Machine-learning estimates, not calculations

With estimated HSE, we obtain for interstitial C next to interstitial vanadium (V, which isn't a vacancy) in HfO2 (Pca21) (remark: shallow levels aren't counted) a transition level ε(2-/3-) measured from the VBM of 5.16 eV.